Sr in the Mo matrix (T = 550 K)
functional: ML-r2SCAN meta-GGA
grain boundary segregation free energy: -2.2 eV

ZnSi4P2 in I41/amd, no. 141
functional: ML-r2SCAN+rVV10
bulk modulus K: 94 GPa

film of InPO4(011) on ZnTe(110)
functional: ML-r2SCAN+rVV10
remark: this method failed a lab check
work of interfacial separation: 0.6 J/m²

interface of Si0.09375Ge0.90625 with In0.25Al0.375Ga0.375As, strained to InAs0.625P0.375 (001)
functional: ML-HSE06 + SOC
remark: this method failed a lab check
CBO (In0.25Al0.375Ga0.375As − Si0.09375Ge0.90625): 0.3 eV

ZnC2H3PO3·H2O in Pmn21, no. 31
functional: ML-r2SCAN and r2SCAN+rVV10
ion-clamped dielectric constant: 2.5

In3BO6 (11-20) surface in R-3, no. 148, from the bulk band edges
functional: ML-HSE06 hybrid DFT
IP: 7.0 eV

CaMgSn2N4 in R-3m, no. 166, Mn-for-Sn substitution
functional: an ML model of the study of a defect (r2SCAN+rVV10, against HSE06's band edges, with one trapped carrier's self-interaction removed)
remark: further charges may be stable
defect formation energy at mid-gap under the most favorable growth conditions: 0.7 eV

YMg in Pm-3m, (110) surface
functional: ML-r2SCAN meta-GGA
E_vac − EF: 3.6 eV

YBi3Mn4O14 in R32
functional: ML-r2SCAN+U
G-modulus: 94 GPa

Mg2HgO3 in P63/mmc
functional: ML-r2SCAN+rVV10
enthalpy of formation: -2.1 eV atom⁻¹

YRh3S6 (0001) surface in P-31c, no. 163
functional: ML-r2SCAN+rVV10
IP: 3.6 eV

GdNbO4 in C2/c
functional: ML-r2SCAN, quasi-harmonic to first order
average linear CTE at 300 K (r2SCAN): 10 ppm/°C

Ra3GeO5 in P4/ncc, no. 130
functional: ML-DD-r2SCANH with spin-orbit coupling
predicted bandgap: 5.2 eV

ScAl3(111) on a BaWO4(001) substrate
functional: ML-r2SCAN+rVV10 with HSE06 band edges
remark: this method failed a lab check
Schottky barrier height for electrons: 1.2 eV

Zn–Se–S glass (15 at.% Zn, 21 at.% Se and 64 at.% S)
functional: ML-r2SCAN+rVV10
remark: a learned potential made the glass
ΔE_form: -0.1 eV atom⁻¹

TiTa4Cu in P-1
functional: ML-r2SCAN meta-GGA
G-modulus: 56 GPa

ZrLaTaOx glass (Zr:La:Ta = 51:36:13)
functional: ML-r2SCAN with HSE06's shift
remark: a learned potential made the glass; this method failed a lab check
predicted Tauc gap: 5.1 eV

Pb(110)–monolayer arsenene interface
functional: ML-r2SCAN+rVV10 with HSE06 band edges
remark: this method failed a lab check
Schottky barrier height for electrons: 0.6 eV

interface of Ba0.5Sr0.5Zr0.25Sn0.75O3 with LaAl0.5Ga0.5O3, strained to AgNbO3 (001)
functional: an ML model of a dielectric-dependent hybrid + SOC
remark: this method failed a lab check
CBO (LaAl0.5Ga0.5O3 − Ba0.5Sr0.5Zr0.25Sn0.75O3): 0.8 eV

MgBCaOx glass (Mg:B:Ca = 65:21:14)
functional: ML-r2SCAN meta-GGA
remark: a learned potential made the glass
static dielectric constant ε0: 10

Ba3Ga5Ge4O18 in P21, at 300 K
functional: ML-r2SCAN meta-GGA
isotopically pure lattice thermal conductivity: 1.5 W/mK

amorphous Hf65W29Si6 oxide
functional: ML-r2SCAN meta-GGA
remark: a learned potential made the glass
static dielectric constant ε0: 14

CeIrGa3 (001) surface in Pnma, no. 62
functional: ML-r2SCAN meta-GGA
surface energy γ: 1.3 J/m²

P2Mg in P-3m1
functional: ML-r2SCAN+rVV10
plasma frequency ωp: 3.7 eV